Ni2Al3 (I4/mmm) by ML-r2SCAN => mean ε2 over 800–2500 nm (interband only, no Drude term) 17
HfNi3O5 (No. 11) by ML-r²SCAN+U => energy offset ΔE to the next same-spin valence band 0.01 eV
Ga2H8LiRb (No. 148) by ML-HSE06 => estimated lowest direct bandgap 6.3 eV
HO3VZn (No. 148) by ML-r2SCAN => maximum phonon frequency 2659 1/cm
I2SY6 (No. 12) by ML-r²SCAN+rVV10 => lowest volume plasmon energy Ep 14 eV
CuRhSrV (No. 119) by ML-r2SCAN => hyperbolic bandwidth 0.00 eV
F7Mg2Na3 (No. 139) by ML-r²SCAN+U shifted to the HSE06 gap => birefringence Δn at long wavelengths 0.0020
Mg6IrCu5 (Cmmm) by ML-r2SCAN => reflectance at the local minimum of the reflection spectrum 65 %
Zr3Al3Ag7 (R-3) by ML-r2SCAN => optical dielectric constant (imaginary part, 633 nm) 20
InGaAs (In content 25%)/InAlP (In content 75%) heterojunction grown on In0.875Al0.125As(001) by ML-HSE06 + spin-orbit coupling => estimated band gap Eg of the second layer 1.4 eV
BaCuInIr5Mg2Si5 (No. 127) by ML-r2SCAN => Re εr at 633 nm wavelength 4
SrCaPb2Br8 (C2) by ML-r²SCAN+rVV10 shifted to the HSE06 gap => Abbe number Vd 19